These calculated values have been blurred a little, so none is exact

monoclinic HfO2, In on the Hf site next to Sn in place of one Hf atom | approximate HSE06 | binding energy (positive if they attract) (In_Hf(-1) + Sn_Hf(-2) → In_Hf–Sn_Hf(-3)) -0.63 eV
2H-MoS2 (P63/mmc), complex of F at a S site and Ti in place of one Mo atom | approximate HSE06 | equilibrium binding energy at the conduction band's bottom 0.46 eV
diamond (C), first-neighbour pair formed by the Si-on-C substitution and a single P atom replacing C | approximate HSE06 | defect-pair binding energy for P_C(0) + Si_C(0) + e⁻ → P_C–Si_C(-1) -0.99 eV
crystalline InGaZnO4, with Ga and Zn ordered in rows, Mg at a site normally held by Zn adjacent to the W_In substitutional defect | approximate HSE06 | binding energy (positive if they attract) (Mg_Zn(0) + W_In(+2) → Mg_Zn–W_In(+2)) -0.27 eV
HfZrO4 (Pc), Y in place of one Zr atom beside Sc substituting for Hf, an ordered alloy | approximate HSE06 (remark: the host may rearrange around Sc_Hf–Y_Zr(+1); the host may rearrange around Sc_Hf(+1)) | binding energy for Sc_Hf(+1) + Y_Zr(0) → Sc_Hf–Y_Zr(+1) 1 eV
silicon, complex of the Ni interstitial and one Zn atom in place of a host Si atom at nearest-neighbour separation | approximate HSE06 | binding energy (positive if they attract) (between neutral defects) 0.98 eV
diamond-cubic Ge, H_i defect next to B at a site normally held by Ge | approximate HSE06 | E_B (neutral) 1.9 eV
Si2N2O (Cmc21), nearest-neighbour configuration of a vacancy on the N sublattice and the H interstitial | approximate HSE06 (remark: v_N–H_i can rearrange into a lower defect; v_N can rearrange into a lower defect) | binding energy (Fermi level at the conduction band's bottom) -0.24 eV